Machine-learning estimates, not calculations

tetragonal Sn(100) on cubic NbO(110) was studied in estimated r2SCAN+rVV10, where its work of separation equals 1.57 J m-2.